# Approximate values from a learned model for materials that may not exist

When tetragonal Ni5V4Y in P4/mmm is calculated with ML-r2SCAN meta-GGA, the C66 is 56 GPa. When monoclinic AlCuGa8Mg4Zn6 in P2/m is calculated with ML-r2SCAN meta-GGA, the C66 is 28 GPa. When SrY3Ni in P-1 is calculated with ML-r2SCAN+rVV10, the C66 is 16 GPa. When tetragonal OSe2SnY in P4/nmm is calculated with ML-r2SCAN+rVV10, the C66 is 61 GPa.